# Values estimated by a neural network (not first-principles results)

Na$_{2}$UZrN$_{4}$ (P4$_{2}$/mcm, No. 132) by ML-r2SCAN meta-GGA => formation energy -1.23 eV per atom
KTlS (Pnma), (010) surface by ML-r2SCAN meta-GGA => surface energy 0.20 J/m²
a-Si0.92Mg0.08O0.51N0.94 by ML-r2SCAN+rVV10 (remark: a learned potential made the glass) => Young's modulus 191 GPa
ScRhGa (0001) (P$\bar{6}$2m, No. 189) by ML-r2SCAN meta-GGA => adsorption energy of S by r2SCAN -2.74 eV
BiHP$_{4}$O$_{12}$ (P$\bar{1}$, No. 2) by ML-r2SCAN, quasi-harmonic to first order => mean linear thermal expansion at 300 K by r2SCAN 11.1 10⁻⁶/K
InSb (P6$_{3}$mc, No. 186), neutral Sb vacancy defect ($\mathrm{v_{Sb}}$), Sb-rich by ML-r2SCAN+rVV10 => formation energy 2.59 eV
a-Te$_{0.44}$Ge$_{0.32}$Se$_{0.24}$ by ML-r2SCAN+rVV10 (remark: a learned potential made the glass) => density 5.00 g/cm³
B in Al at 450 K by ML-r2SCAN meta-GGA => free energy of segregation to grain boundaries -0.86 eV
Mo$_{3}$P contact on InAlAs$_{2}$(110) by ML-r2SCAN meta-GGA => interface energy 1.24 J/m²
BeS (F$\bar{4}$3m, No. 216) by ML-r2SCAN+rVV10 => mean lattice thermal conductivity with one isotope of each element at 300 K by the Boltzmann equation in r2SCAN 181 W/(m K)
BaSrZr2S6 (R-3c), at 300 K by ML-r2SCAN meta-GGA => isotopically pure lattice thermal conductivity 1.45 W/(m K)
a-S$_{0.58}$Ge$_{0.24}$Si$_{0.18}$ by an ML model of a learned potential => density 2.44 g/cm³